Neural-network predictions for materials that may not exist:

Calculations on an ordered Hg0.75Zn0.25Te(001) slab (space group I-42m, #121) with ML-r2SCAN+rVV10 yield an ionization potential of 5.23 eV. Calculations on the (100) surface of LiFeP2O7 (lithium iron(III) pyrophosphate) (space group P2_1, #4) with ML-r2SCAN+U yield an ionization potential of 7.56 eV. Calculations on the (10-1) surface of NbO2F (niobium dioxyfluoride) (space group P2/c, #13) with ML-r2SCAN+rVV10 yield an ionization potential of 8.78 eV. Calculations on a BiLuNa2Te4(001) slab (space group P2/m, #10) with ML-r2SCAN+rVV10 yield an ionization potential of 3.65 eV.